Machine-learning estimates, not calculations

When selenium migration by the vacancy mechanism in Y3Al5O12 in Ia-3d (garnet, on O's site, paired with a vacancy of O, charge +2) is calculated with ML-predicted r2SCAN, the migration barrier is 2.15 eV.

We ran estimated r2SCAN on rhenium migration by the vacancy mechanism in AlN in P63mc (wurtzite, on Al's site, paired with a vacancy of Al, charge +1) and found that its migration barrier is 3.25 eV.

We ran ML-r2SCAN on the Cl interstitial in the +1 charge state in Y2O3 in Ia-3 (bixbyite) and found that its migration enthalpy is 1.67 eV.

When interstitial vanadium diffusion in Si2N2O (disilicon dinitride oxide) in Cmc21 (orthorhombic, neutral charge state) is calculated with estimated r2SCAN meta-GGA, the migration barrier is 0.7 eV.

We ran ML-HSE06 on interstitial Mo atoms in charge state +2 in SiC in F-43m (3C) and found that its migration barrier is 2.79 eV.

When vacancy-assisted Sn on Zn sites (with V_Zn) in the -2 charge state in ZnTe (zinc-blende) is calculated with estimated r2SCAN, the migration barrier is 1.5 eV.

When H atom at an interstitial site with charge -1 in GeO2 in P3121 (α-quartz) is calculated with ML-r2SCAN, the migration energy is 0.59 eV.

We ran estimated HSE06 on Y migration by the vacancy mechanism in SnO2 in P42/mnm (rutile, on Sn's site, paired with a vacancy of Sn, charge -5) and found that its kinetic barrier to long-range diffusion is 2.74 eV.